ML-r²SCAN+D4 predicts that the (001) Ga₂₄Ge₅SiO₄₈ surface (space group P2/m, No. 10) has an ionization potential (IP) of 7.8 eV.

ML-DFT (r2SCAN) gives the (010) facet of CsLaZnSe₃ (cesium lanthanum zinc selenide) (space group Cmcm, No. 63) an ionization potential (IP) of 3.5 eV.

ML-r²SCAN+U predicts that the (100) Sc₃Co₈RhAu₁₂O₂₄ surface (space group C2/m, No. 12) has an ionization potential (IP) of 5.0 eV.

ML-DFT (r2SCAN) gives the (011) Sr₃Ca₃PtSn₅O₁₈ surface (space group P2₁/m, No. 11) an ionization potential (IP) of 4.7 eV.

ML-DFT (r2SCAN) predicts that the (101) TlCu₂PS₄ surface (space group I4̄2m, No. 121) has an ionization potential (IP) of 4.7 eV.

ML-r²SCAN+rVV10 predicts that the (001) facet of Cs₄Rb₂Cd₉S₁₈ (cesium rubidium cadmium sulfide) (space group P4̄m2, No. 115) has an ionization potential (IP) of 3.0 eV.

ML-r²SCAN+rVV10 gives the (010) surface of La2Zn3F12 (space group C2/c) an ionization potential (IP) of 8.4 eV.

ML-r²SCAN+rVV10 predicts that the (001) facet of Ca₂HgZnSe₄ (calcium mercury zinc selenide) (space group I4̄2m, No. 121) has an ionization potential (IP) of 6.1 eV.

ML-r²SCAN+rVV10 gives the (0001) K₂TiSb₂S₆ surface (space group P3̄, No. 147) an ionization potential (IP) of 3.7 eV.

ML-DFT (r2SCAN) predicts that the (011̄1) La₂O₂Se surface (space group P3̄m1, No. 164) has an ionization potential (IP) of 4.7 eV.

ML-DFT (r2SCAN) gives the (011) facet of Li₂Hf₂O₅ (lithium hafnium oxide) (space group P2₁2₁2₁, No. 19) an ionization potential (IP) of 6.0 eV.

ML-DFT (r2SCAN) predicts that the (101̄) Ba₃CaY₂MgSn₅O₁₈ surface (space group P2₁/m, No. 11) has an ionization potential (IP) of 5.1 eV.